ML-r2SCAN+rVV10 gives amorphous Ge-Te-Se-S (33 at.% Te, 29 at.% Se and 3 at.% S, balance Ge) (remark: a learned potential made the glass) a Young's modulus of 20.6 GPa.

ML-r2SCAN+rVV10 gives amorphous silicon titanium lanthanum lithium oxide (Si0.42Ti0.3La0.19Li0.09O1.77) (remark: a learned potential made the glass) a formation energy per atom (E_form) of -3.22 eV/atom.

ML-r²SCAN gives a dilute Cr solute in Cu (space group Fm-3m) an enthalpy of solution from the pure element of 0.62 eV.

ML-r2SCAN with HSE06's shift gives amorphous Ca47Zr43Nb10 oxide (remark: a learned potential made the glass; this method failed a lab check) a predicted band gap energy by the Tauc method of 4.86 eV.

ML-r2SCAN with HSE06's shift gives amorphous lanthanum phosphorus boron oxide (La0.66P0.21B0.13O1.71) (remark: a learned potential made the glass; this method failed a lab check) a predicted band gap energy by the Tauc method of 5.76 eV.

ML-r2SCAN+rVV10 predicts that amorphous Si51B40Ca9 oxynitride with 22% N (remark: a learned potential made the glass) has a formation energy per atom (E_form) of -2.39 eV/atom.

an ML model of a dielectric-dependent hybrid+SOC predicts that the KNbO3/K0.5Na0.5Ta0.5Nb0.5O3 heterojunction, strained to PbSn0.5Ti0.5O3 (001) (remark: this method failed a lab check) has a VBO (first layer relative to the second layer) of 0.10 eV.

ML-r²SCAN predicts that Sc2Hf2Zr3 (space group C2/m) has a plasma frequency ωp of 2.87 eV.

ML-r²SCAN gives Sr2NiRhIn4 (211) (space group Amm2, #38) a surface energy σ of 0.82 J/m².

ML-r²SCAN gives Ba3SbP7O22 (space group P-4) (at 300 K) a lattice thermal conductivity κl in the absence of isotopic disorder of 0.81 W/mK.

ML-r2SCAN+rVV10 predicts that Mg2InTaN4 (space group P21/c, #14) has a predicted energy band gap of 2.63 eV.

ML-r²SCAN gives Na4CeGeF12 (space group C2/m) (at 300 K) a lattice thermal conductivity κl in the absence of isotopic disorder of 1.03 W/mK.

ML-r²SCAN predicts that Bi2OF4 (space group P-1, #2) has a static dielectric constant of 27.2.

ML-r²SCAN gives SrInIrO6 (space group P-31c, #163) a shear elastic modulus of 34.7 GPa.

an ML model of a dielectric-dependent hybrid+SOC predicts that the SrSnO3/Sr0.5Ca0.5HfO3 heterojunction, strained to Sr0.5Pb0.5TiO3 (001) (remark: this method failed a lab check) has a VBO (first layer relative to the second layer) of -0.31 eV.

ML-r²SCAN gives Mn3Zn3Ga3Ag2Pt6 (space group Pmmm, #47) a plasma frequency ωp of 4.24 eV.

ML-r²SCAN gives Y2MnPd9 (space group P4/mmm) a bulk modulus of 143 GPa.

ML-r2SCAN on a learned potential's paths gives Ge migration by the vacancy mechanism in Sn2GeO4 (space group P-1) (charge: 3, path: the easiest) a diffusion barrier of 1.38 eV.

ML-r²SCAN predicts that Hf2Si4As2Pd19Au (space group P3m1, #156) has a shear elastic modulus of 47.7 GPa.

ML-r²SCAN gives amorphous Fe65Ni17Zr9Y9 (remark: a learned potential made the glass) a density of 7.25 g cm⁻³.

ML-RPBE gives MnCoNiGe (11-20) (space group P-6m2, #187) an E_ads(O) from RPBE of -0.20 eV.

ML-r2SCAN+rVV10 on a learned potential's paths predicts that migration of the K vacancy in K2BeTe2 (space group Ibam, #72) (ion charge: 2, path: the easiest) has a diffusion barrier of 0.39 eV.

ML-r2SCAN+rVV10 with HSE06 band edges predicts that the Sc2O3(110)/Cu2GeS3(010) heterointerface has a VBO (film relative to the substrate) of -2.99 eV.

ML-r2SCAN+rVV10 gives calcium lanthanum sulfide (space group I-42d, #122) a formation energy from the elements of -2.50 eV/atom.